ML-r2SCAN+rVV10 with HSE06 band edges predicts that Im-3m Fe(110) on P4/nmm BaHBr(001) (remark: this method failed a lab check) has an electron barrier of 1.5 eV.

ML-HSE06 + SOC predicts that the interface of AlxGa1−xAs (x = 0.5) with In0.3125Al0.125Ga0.5625P on In0.5Ga0.5As(110) (remark: this method failed a lab check) has a hole barrier from the first layer into the second of 0.2 eV.

ML-r²SCAN predicts that tetragonal ZnFeS2 (P-4m2, no. 115) has a shear modulus of 29 GPa.

ML-r2SCAN+rVV10 predicts that bilayer NiPtTe5 (remark: this method failed a lab check) has a work of separation of 0.53 J/m².

ML-r²SCAN gives Zr15WN16 (P-3m1) an energy of formation of -1.8 eV/atom.

ML-r2SCAN+rVV10 predicts that amorphous Zr0.29Te0.26Se0.25S0.2 (remark: a learned potential made the glass) has a formation energy of -0.9 eV/atom.

ML-HSE06 + SOC predicts that the interface of Si1−xGex (x = 0.375) with GaAs on In0.375Al0.3125Ga0.3125P(110) (remark: this method failed a lab check) has an electron barrier from the first layer into the second of 0.2 eV.

ML-r2SCAN+rVV10 predicts that triclinic FeIrRhSbAs4 (P1, no. 1) has an estimated band gap of 0.0 eV.

ML-r2SCAN+rVV10 with HSE06 band edges gives Tl on Pb's site in PbS (Fm-3m) (remark: further charges may be stable) a transition level above valence band (0/-1) of 0.0 eV.

ML-HSE predicts that monoclinic Cd9Te7Se2 (P2, no. 3) has an estimated band gap of 1.4 eV.

ML-r2SCAN+rVV10 gives a Rh (001)/PtCoO2 (11−20) stack (remark: this method failed a lab check) a work of separation of 3.0 J/m².

ML-r2SCAN+rVV10 gives rhombohedral NaInSe2 (10-14) deposited on cubic Ge (110) (remark: this method failed a lab check) a work of separation of 0.8 J/m².

ML-r2SCAN+rVV10 gives monoclinic Ba2TiO4 (001) deposited on tetragonal BaSe3 (100) (remark: this method failed a lab check) a work of separation of 0.6 J/m².

ML-r²SCAN gives monoclinic LiSiNbO5(10-1) surface (C2/c, no. 15) a surface energy of 1.0 J/m2.

ML-r²SCAN gives an isolated Al impurity in hexagonal lanthanum metal (La) (P63/mmc, no. 194) a heat of solution from its element of -0.7 eV.

ML-HSE predicts that monoclinic NaLiMnO3 (C2/m, no. 12) has an estimated band gap of 3.7 eV.

ML-HSE gives amorphous Si0.2Sb0.08Te0.05Se0.67 (remark: a learned potential made the glass) an estimated gap without tail states of 2.3 eV.

ML-r²SCAN gives orthorhombic In2AlN3(110) surface (Pna21, no. 33) a surface energy of 1.8 J/m2.

ML-r2SCAN+rVV10 with HSE06 band edges gives tetragonal FeF2 (110) with a tetragonal MnIr (112) overlayer (remark: this method failed a lab check) an electron barrier of 2.5 eV.

ML-HSE predicts that orthorhombic Sr4NiH2C5 (Cmcm, no. 63) has an estimated band gap of 1.0 eV.

ML-r²SCAN gives LaFeYC (P4/nmm) an estimated band gap of 0.0 eV.

ML-HSE06 on a learned potential's paths predicts that Ti vacancy diffusion in tetragonal NiTiMoO6 (I4/mmm, no. 139) (ion charge: 2, path: the easiest) has a migration barrier of 2.0 eV.

ML-HSE predicts that a Ba antisite on the Ge site in hexagonal Ba9Ge3N10 (P63/m, no. 176) (remark: further charges may be stable) has a transition level above valence band (+1/0) of 0.8 eV.

ML-r2SCAN, quasi-harmonic to first order predicts that triclinic Be6CGe2O12 (P-1, no. 2) has a mean linear thermal expansion at 300 K by r2SCAN of 3 10⁻⁶/K.